# A fitted model's guesses for known or invented materials (not first-principles results)

Q: What does ML-r2SCAN give for non-crystalline Si-Ti-Ta-O-N (cation ratio Si:Ti:Ta = 49:32:19, N/(N+O) = 0.17) (remark: a learned potential made the glass)?
A: The ΔEf is -2.58 eV per atom.